# Values estimated by a neural network for real and hypothetical materials

amorphous Al37In26H19Sn18 oxide
functional: ML-r²SCAN+rVV10
remark: a learned potential made the glass
formation energy: -2.3 eV atom⁻¹

In0.3125Ga0.6875As/In0.6875Ga0.3125As0.625Sb0.375 interface, strained to In0.125Ga0.875Sb (001)
functional: ML-HSE06 + SOC
remark: this method failed a lab check
conduction band offset (In0.6875Ga0.3125As0.625Sb0.375 relative to In0.3125Ga0.6875As): 0.2 eV

NaMoO4 (I4_132, #214)
functional: ML-r²SCANh
remark: without LO-TO splitting
highest optical phonon frequency at Γ: 1014 1/cm

La2Te19O57 (P-1, #2)
functional: ML-DFT (r2SCAN)
ΔH_f: -1.1 eV atom⁻¹

a-Zn41.4B9.4Mg4.4O14.8N30
functional: ML-DFT (r2SCAN)
remark: a learned potential made the glass
ε(0): 12

Os4ZnAl6Si (P1, #1), (001) facet
functional: ML-DFT (r2SCAN)
surface energy: 2.2 J/m²

Zr(0001)/ML ZrS2 junction
functional: ML-r²SCAN+rVV10 with HSE06 band edges
remark: this method failed a lab check
Schottky barrier to the conduction band: 0.6 eV

TiCoH2Pd (Fmm2), Pd migration by the vacancy mechanism, path: the easiest
functional: ML-r²SCAN on a learned potential's paths
E_m: 1.5 eV

Sc2Ti2Tl2Se3N8 (P2_1, #4)
functional: ML-DFT (r2SCAN)
optical dielectric constant calculated with r2SCAN: 9

Al0.375Ga0.625P/Al0.625Ga0.375P on GaAs(110)
functional: ML-HSE06 + SOC
remark: this method failed a lab check
valence band offset (Al0.375Ga0.625P relative to Al0.625Ga0.375P): 0.1 eV

ZnVBr6 (C2/m, #12)
functional: ML-r²SCAN+U+rVV10
hole effective mass: 2.0 mₑ

amorphous Hf0.6Dy0.4O1.8 on a GaN substrate
functional: ML-r²SCAN with hybrid band edges
remark: a learned potential made the glass; this method failed a lab check; 4f levels left out
conduction-edge offset (Hf0.6Dy0.4O1.8 relative to GaN): 1.7 eV

CoPdSb4 (R-3m, #166), (10-14) facet
functional: ML-RPBE
carbon adsorption energy calculated with the RPBE functional: 3.9 eV

Fr4La3YSe2O6 (Cm, #8), evaluated at temperature T = 300 K
functional: ML-r²SCAN+rVV10
lattice thermal conductivity without isotope scattering: 1.9 W m⁻¹ K⁻¹

W2OsN (P-6m2, #187), neutral nitrogen vacancy, N-rich
functional: ML-DFT (r2SCAN)
defect formation energy: 2.7 eV

a-Hf14.1Zr13.4Al10.7O43.3N18.5
functional: ML-r²SCAN+rVV10
remark: a learned potential made the glass
formation energy: -2.9 eV atom⁻¹

InGa3Fe20Ge8 (P2/c, #13), (010) facet
functional: ML-r²SCAN+rVV10
WF: 4.6 eV

K3VCuPbF14 (Pbca, #61)
functional: ML-DFT (r2SCAN)
hole effective mass: 33 mₑ

a-Zn-Ge-Sc-O (cation ratio Zn:Ge:Sc = 45:31:24)
functional: ML-DFT (r2SCAN)
remark: a learned potential made the glass
ε(0): 13

amorphous silicon-arsenic-tellurium-selenium (14 at.% Si, 18 at.% As, 56 at.% Te and 12 at.% Se)
functional: ML-r²SCAN+D3
remark: a learned potential made the glass
estimated bandgap energy with band tails omitted: 1.2 eV

β-TeO3(0001) on top of rhombohedral KLaS2(10-14)
functional: ML-r²SCAN+rVV10 with HSE06 band edges
valence band offset (TeO3 relative to KLaS2): -1.9 eV

Lu4Bi2Au (P6_3/mmc, #194)
functional: ML-DFT (r2SCAN)
compression modulus: 69 GPa

CuCd2InSe4 (Cm)
functional: ML-DFT (r2SCAN)
ΔH_f: -0.6 eV atom⁻¹

amorphous Si46Mg42Al8La4 oxide
functional: an ML model of a learned potential
mass density (ρ): 2.8 g/cc

Sr2LuRuO6 (C2/m)
functional: ML-DFT (r2SCAN)
conduction-band effective mass: 0.8 mₑ

YGa2 on N-terminated diamond(001)
functional: ML-r²SCAN with HSE06 band edges
remark: this method failed a lab check
Schottky barrier to the conduction band: 3.4 eV

amorphous Ta0.8Hf0.2O2.4 on a ML WS2 substrate
functional: ML-r²SCAN with hybrid band edges
remark: a learned potential made the glass; this method failed a lab check
conduction-edge offset (Ta0.8Hf0.2O2.4 relative to WS2): 0.8 eV

Ba3BAsS7 (Pnma, #62)
functional: ML-r²SCAN+rVV10
modulus of rigidity: 16 GPa

ZnS0.375Se0.625/In0.3125Al0.25Ga0.4375As0.125Sb0.875 interface, strained to In0.625Al0.375As (001)
functional: ML-HSE06 + SOC
remark: this method failed a lab check
valence band offset (ZnS0.375Se0.625 relative to In0.3125Al0.25Ga0.4375As0.125Sb0.875): -1.5 eV

Zn2VO(PO4)2 (I4cm, #108), (111) facet, from the bulk band edges
functional: ML-hybrid DFT (HSE06)
ionization potential (IP): 8.3 eV

tetragonal InGaAs2(100) [zincblende (110)] grown on orthorhombic PdP2O6(210)
functional: ML-r²SCAN+rVV10
remark: this method failed a lab check
interfacial work of separation: 1.2 J/m²

amorphous As27Ti18Zn19Te36
functional: ML-r²SCAN+rVV10
remark: a learned potential made the glass
mass density (ρ): 5.3 g/cc